formula  symmetry  theory  result
InV3Te6  R3  ML-hybrid DFT (HSE06)  predicted band gap 0.03 eV
BaZn4O5 (barium zinc oxide)  #87  ML-DFT (r2SCAN)  mean electron mass 0.28 electron masses